Hg14ZnMnO16 (space group Pmmm, #47) by ML-r2SCAN+U → universal anisotropy index 2.3
RbSbSe2 (space group P21/m, #11) by ML-r2SCAN+rVV10 → universal anisotropy index 1.6
MoPd3Pt3 (space group Imm2, #44) by ML-r2SCAN meta-GGA → universal anisotropy index 0.5
Ca2Ir3CuGa4 (space group P-4m2, #115) by ML-r2SCAN meta-GGA → universal anisotropy index 0.6
ordered Ca0.5Ba0.5O (space group Pna21, #33) by ML-r2SCAN meta-GGA → universal anisotropy index 2.0
Ba2IrO3 (space group Immm, #71) by ML-r2SCAN meta-GGA → universal anisotropy index 1.0
CeWHf2 (space group Pnma) by ML-r2SCAN meta-GGA → universal anisotropy index 0.17
AlZn21Cu2Ag (space group P-3m1, #164) by ML-r2SCAN meta-GGA → universal anisotropy index 1.6
Al3Ga2GePd3 (space group P-31m, #162) by ML-r2SCAN meta-GGA → universal anisotropy index 1.0
La2PdAu3Al4 (space group P-1, #2) by ML-r2SCAN meta-GGA → universal anisotropy index 0.6
LaCdPS (space group P1, #1) by ML-r2SCAN+rVV10 → universal anisotropy index 0.5
Sr2In3Ir3Rh2 (space group P-1) by ML-r2SCAN meta-GGA → universal anisotropy index 0.7